The oxygen vacancy ($\mathrm{V_{O}}$) in rhombohedral Al1 Cr1 O3 in R$\bar{3}$, No. 148 was studied in ML-r2SCAN with HSE06 band edges (remark: further charges may be stable), where its transition level above valence band (0/-1) equals 4.74 eV.
Within ML-HSE06, Nd vacancy in Nd2WO6 in Pmn21 (remark: further charges may be stable; 4f levels left out) is found to have a transition level above valence band (0/-1) of 1.66 eV.
CeTl2Se2Cl4 in P-1 was studied in ML-r2SCAN+rVV10, where its estimated band gap equals 0.77 eV.
Mn2Fe3Ni10 in P-31m was studied in ML-r2SCAN, where its estimated band gap equals 0.00 eV.
a MgSe/GaAs$_{0.5}$P$_{0.5}$ heterostructure grown on GaAs(001) was studied in ML-HSE06 + SOC (remark: this method failed a lab check), where its electron barrier from the first layer into the second equals -0.14 eV.
hexagonal Ba3 Ni1 O9 Te2 in P6$_3$/mmc, No. 194 was studied in ML-HSE06, where its electron effective mass equals 0.96 electron masses.
Within ML-HSE06, oxygen substituting for sulfur ($\mathrm{O_{S}}$) in tetragonal Al2 S2 Te1 in I4$_1$md, No. 109 (remark: further charges may be stable) is found to have a transition level above valence band (0/-1) of 3.14 eV.
Within ML-r2SCAN, monoclinic La1 Nb1 O4 in C2/c, No. 15 is found to have a static dielectric constant of 23.0.
a crystalline Ta$_3$NbN$_4$ gate electrode on amorphous Al$_2$O$_3$ was studied in ML-r2SCAN (remark: a learned potential made the glass), where its unrelaxed work of separation equals 1.03 J/m².
the Bi(0001)–1L Sb$_2$Te$_3$ interface was studied in ML-r2SCAN+rVV10 with HSE06 band edges (remark: this method failed a lab check), where its electron barrier equals -0.25 eV.
a LaGa$_{0.75}$Sc$_{0.25}$O$_3$/KNbO$_3$ heterostructure grown on K$_{0.5}$Ag$_{0.5}$Nb$_{0.75}$Sb$_{0.25}$O$_3$(001) was studied in an ML model of a dielectric-dependent hybrid + SOC (remark: this method failed a lab check), where its hole barrier from the first layer into the second equals -0.08 eV.
Within ML-PBE0, YTbO3 in Pnma is found to have a static dielectric constant of 31.8.
AuGa on ZnTe(110) was studied in ML-r2SCAN with HSE06 band edges (remark: this method failed a lab check), where its electron barrier equals 1.19 eV.
Within ML-r2SCAN, a Zr$_3$Pd gate electrode on amorphous ZrO$_2$ (remark: a learned potential made the glass) is found to have a unrelaxed work of separation of 3.96 J/m².
the cubic Cu1 Sr1 (111) surface in Pm$\bar{3}$m, No. 221 was studied in an ML model of the study of adsorption in HSE06 (starting from r2SCAN's structures), where its adsorption energy of N by HSE06 equals -0.26 eV.
Within ML-r2SCAN, the (212) surface of Ba2La2O5 in P4/mmm is found to have an ionization energy of 3.62 eV.
Within ML-r2SCAN, Ba2RuSi in Pbca is found to have a bulk modulus of 25.7 GPa.
an Al$_{0.1875}$Ga$_{0.8125}$As$_{0.4375}$P$_{0.5625}$/Si$_{0.125}$Ge$_{0.875}$ heterostructure grown on GaP(001) was studied in ML-HSE06 + SOC (remark: this method failed a lab check), where its electron barrier from the first layer into the second equals -0.19 eV.
Within ML-r2SCAN, rhombohedral C1 Li1 Pa1 S1 in R$\bar{3}$m, No. 166 is found to have a hole mass of 1.37 m_e.
a Nb$_5$Si$_3$/GaP(001) Schottky junction was studied in ML-r2SCAN with HSE06 band edges (remark: this method failed a lab check), where its electron barrier equals 1.11 eV.
Within ML-r2SCAN+rVV10, TiAl(101) on Li3PO4(110) (lithiophosphate structure) (remark: this method failed a lab check) is found to have a work of separation of 0.61 J/m².
Within ML-r2SCANh, Ba2SnGeP4 in I-4 is found to have a formation energy of -0.71 eV per atom.
BaSrTi$_2$O$_6$(100) (I4mm) [perovskite (110)] covered by Sr(10$\bar{1}$0) (P6$_3$/mmc) was studied in ML-r2SCAN+rVV10 with HSE06 band edges (remark: this method failed a lab check), where its electron barrier equals 0.05 eV.
Within ML-HSE06, triclinic Ag2 Ge1 S3 Se1 Sr1 in P$\bar{1}$, No. 2 is found to have an estimated band gap of 1.40 eV.
amorphous Ge88W7Ga5 oxide was studied in ML-r2SCAN+rVV10 (remark: a learned potential made the glass), where its density equals 3.84 g/cm³.
Within ML-r2SCAN+rVV10, orthorhombic Mg1 Ru3 Sb4 in Pmna, No. 53 is found to have a formation energy of -0.24 eV per atom.
Within ML-HSE06, the (110) surface of Ca2Ge3O8 in C2/m (from the bulk band edges) is found to have an ionization energy of 7.83 eV.
Zn2GeTe4 in P3 was studied in ML-r2SCAN+rVV10, where its estimated band gap equals 0.66 eV.
the tetragonal B1 Ba3 Pt1 S2 W1 (112) surface in P4/nmm, No. 129 was studied in ML-r2SCAN+rVV10, where its surface energy equals 0.67 J/m².
Within ML-r2SCAN+rVV10, monoclinic C$_8$H$_4$I$_6$ in C2/c, No. 15 is found to have a formation energy of 0.18 eV per atom.
tetragonal Br1 La4 O8 Sb1 in P4/mmm, No. 123 was studied in ML-r2SCAN, where its electron effective mass equals 0.60 electron masses.
Ce4Pd3Rh3 in P1 was studied in ML-r2SCAN, where its bulk modulus equals 98 GPa.